Estimated by a model fitted to DFT

| Compound | Space group | System | Method | Result |
|---|---|---|---|---|
| α-Al2O3 | - | Li_Al substitution beside Fe replacing an Al atom | ML-HSE06 | complex binding energy, Fe_Al(0) + Li_Al(0) → Fe_Al–Li_Al(0) 1.25 eV |
| zinc-blende ZnS | - | As_Zn-Cl_S complex | surrogate HSE06 | binding energy (positive if they attract) (As_Zn(-1) + Cl_S(+1) → As_Zn–Cl_S(0)) 1.14 eV |
| HfZrO4 | Pc | O vacancy adjacent to one Sc atom in place of a host Zr atom, an ordered alloy | estimated HSE06 | pair binding energy at total charge +1 0.74 eV |
| 2H-MoS2 | P63/mmc | one Cl atom in place of a host S atom adjacent to an interstitial S atom | ML-predicted HSE06 | association energy for Cl_S(0) + S_i(0) + e⁻ → Cl_S–S_i(-1) 0.98 eV |
| 3C-SiC | - | one Ba atom in place of a host Si atom as a nearest neighbour of the Si vacancy | ML-predicted HSE06 | binding energy (positive if they attract) (Fermi level at the valence band's top) 2.4 eV |
| bulk hexagonal BN | - | Ni on the B site paired with a B_i interstitial | surrogate HSE06 | binding energy of the complex formed via Ni_B(-1) + B_i(-1) → Ni_B–B_i(-2) 3.32 eV |
| β-Ga2O3 | - | S on O's site next to interstitial O | ML-predicted HSE06 | reaction energy gain for S_O(+4) + O_i(0) → S_O–O_i(+4) 2.26 eV |
| monoclinic HfO2 | - | complex of a Mg atom occupying a Hf site and an extra, interstitial Ni atom | estimated HSE06 | binding energy evaluated at the conduction band's bottom 0.24 eV |
| beta-Si3N4 | - | complex of carbon in place of one silicon atom and lithium in place of one silicon atom | ML-predicted HSE06 | Fermi-level-dependent binding energy at the valence band's top 1.7 eV |
| zircon-type HfSiO4 | - | Fe at a site normally held by Si next to substitutional Hf on the O site | surrogate HSE06 | association energy for Fe_Si(-1) + Hf_O(0) → Fe_Si–Hf_O(-1) 2.66 eV |
| bixbyite In2O3 | - | V_O-Ni_i pair | estimated HSE06 | binding energy (positive if they attract) (Fermi level at mid-gap) -1.33 eV |
| SiGe, ordered as zinc blende (the real alloy is random) | - | Br substituting for Si and a single S atom replacing Si on neighbouring sites | ML-estimated HSE06 | binding energy of the +1 complex 0.72 eV |
| wurtzite GaN | - | complex of Na on the Ga sublattice and Sc substituting for Ga at nearest-neighbour separation | ML-predicted HSE06 | binding energy (positive if they attract) (Fermi level at the conduction band's bottom) 0.02 eV |
| ceria (CeO2) | Fm-3m | 1NN complex of the W-on-Ce substitution with one Re atom in place of a host Ce atom | ML-predicted HSE06 | binding energy associated with Re_Ce(+2) + W_Ce(+2) → Re_Ce–W_Ce(+4) 0.12 eV |
| fluorite CaF2 | - | Si at a site normally held by Ca immediately neighbouring the Sr_Ca substitutional defect | estimated HSE06 | neutral complex dissociation energy 0.27 eV |
| wurtzite AlN | - | Li_Al-Se_N complex | ML-estimated HSE06 | binding energy (Fermi level at the conduction band's bottom) 1.74 eV |
| α-quartz SiO2 | - | complex of iron substituting for silicon and a nitrogen atom occupying an oxygen site | estimated HSE06 | binding energy, neutral complex from neutral partners 1.44 eV |
| 2H-WSe2 | P63/mmc | I_Se-Re_W pair | estimated HSE06 | binding energy for I_Se(+1) + Re_W(0) → I_Se–Re_W(+1) 0 eV |
| germanium | - | Si on Ge's site next to interstitial Na | surrogate HSE06 | pair binding energy (Si_Ge(0) + Na_i(+1) → Si_Ge–Na_i(+1)) -0.01 eV |
| Si-I | - | Sb at a site normally held by Si immediately neighbouring the Mn_i defect | ML-HSE06 | energy lowering upon pairing, Sb_Si(+1) + Mn_i(+1) → Sb_Si–Mn_i(+2) -0.22 eV |
| periclase (MgO) | - | Ge on the Mg sublattice next to a vacancy left by a missing Mg atom | estimated HSE06 | complex binding energy, Ge_Mg(+2) + v_Mg(-1) → Ge_Mg–v_Mg(+1) 1.39 eV |
| CuAu-I ordered InGaAs2 | - | B-on-In substitution and the V_As defect on neighbouring sites, an ordered alloy | ML-HSE06 | binding energy (positive if they attract) (between neutral defects) -0.04 eV |
| tetragonal SrTiO3 | - | F interstitial directly beside a single Hf atom replacing Ti | ML-estimated HSE06 | defect-pair binding energy for Hf_Ti(0) + F_i(0) → Hf_Ti–F_i(0) 0.01 eV |
| diamond | - | Nb_C substitution paired with O substituting for C | ML-HSE06 | energy released by the reaction Nb_C(-1) + O_C(-1) → Nb_C–O_C(-2) 5.26 eV |